Properties predicted by machine learning (not calculations)

formula; symmetry; case; functional; remark; formation energy at the VBM for charge state 0 [eV]
Cs₂LiAlAs₂; Ibam; Va_Li, Δμ at the growth limit of lowest defect ΔHf; ML-r2SCAN with HSE06 band edges; further charges may be stable; 0.8
ordered Mg₀.₅Zn₀.₅Se; P4̄m2; Fe_Zn, Δμ at the growth limit of lowest defect ΔHf; ML-r2SCAN+rVV10 with HSE06 band edges; further charges may be stable; 0.3
ordered FeHg₀.₅Zn₀.₅Se₂; I4̄2m; Pd_Fe, Δμ at the growth limit of lowest defect ΔHf; ML-r2SCAN+rVV10 with HSE06 band edges; further charges may be stable; 0.8
SrMg₃TiN₄; I4₁/a; Cr_Mg, Δμ at the growth limit of lowest defect ΔHf; ML-r2SCAN with HSE06 band edges; further charges may be stable; 1.4
GdMoO4Cl; P-1; Cl on O's site, in the growth that favours it most; ML-r2SCAN with HSE06 band edges; further charges may be stable; 1.7
Ga2S3; P61; As on Ga's site, in the growth that favours it most; ML-r2SCAN with HSE06 band edges; further charges may be stable; 1.1
Cu₂CdGeSe₂S₂; C2; Sb_Ge, Δμ at the growth limit of lowest defect ΔHf; ML-r2SCAN with HSE06 band edges; further charges may be stable; 1.4
RbCdCl3; Pnma; Th on Cd's site, in the growth that favours it most; ML-r2SCAN+rVV10 with HSE06 band edges; further charges may be stable; 2.0
ordered Ca₃SbAs₀.₅P₀.₅; P2₁/c; C_P, Δμ at the growth limit of lowest defect ΔHf; ML-r2SCAN+rVV10 with HSE06 band edges; further charges may be stable; 2.6
ordered Mg₀.₇₅Zn₀.₂₅O; P4/mmm; Al_Mg, Δμ at the growth limit of lowest defect ΔHf; ML-r2SCAN with HSE06 band edges; further charges may be stable; 2.5
ScIn₅GaAl₅O₁₈; Cm; Va_Ga, Δμ at the growth limit of lowest defect ΔHf; ML-r2SCAN with HSE06 band edges; further charges may be stable; 5.7
aluminium phosphide; P6₃mc; N_P, Δμ at the growth limit of lowest defect ΔHf; ML-r2SCAN with HSE06 band edges; further charges may be stable; 1.5
Al8PAs7; F-43m; P on As's site, in the growth that favours it most; ML-r2SCAN with HSE06 band edges; further charges may be stable; 0.1
Zr2TeS3; Pm; Te on S's site, in the growth that favours it most; ML-r2SCAN+rVV10 with HSE06 band edges; further charges may be stable; 0.1
LaIn₂CoS₆; P2₁/m; Va_In, Δμ at the growth limit of lowest defect ΔHf; ML-r2SCAN+rVV10 with HSE06 band edges; further charges may be stable; 2.0
TlHF2; I4/mcm; interstitial Tl, in the growth that favours it most; ML-r2SCAN with HSE06 band edges; further charges may be stable; 3.4
ScN; P63mc; Ag on Sc's site, in the growth that favours it most; ML-r2SCAN with HSE06 band edges; further charges may be stable; 3.9
Ca₄Al₂Si₂O₁₁; C2; Mg_Al, Δμ at the growth limit of lowest defect ΔHf; ML-r2SCAN with HSE06 band edges; further charges may be stable; 1.5
ordered Sn₀.₂₅Ge₀.₇₅Se₂; Immm; F_Se, Δμ at the growth limit of lowest defect ΔHf; ML-r2SCAN with HSE06 band edges; further charges may be stable; 0.6
Ca₄Ta₂O₉; P2₁/c; Ti_Ta, Δμ at the growth limit of lowest defect ΔHf; ML-r2SCAN with HSE06 band edges; further charges may be stable; 1.4
Mg₃Se₂S; Cc; Br_Se, Δμ at the growth limit of lowest defect ΔHf; ML-r2SCAN+rVV10 with HSE06 band edges; further charges may be stable; 1.5
V8Cd3Cu6Ge5P6S22; P21/c; N on S's site, in the growth that favours it most; ML-r2SCAN+rVV10 with HSE06 band edges; further charges may be stable; 2.3
Zn3SeS2; Cc; S on Zn's site, in the growth that favours it most; ML-r2SCAN with HSE06 band edges; further charges may be stable; 2.8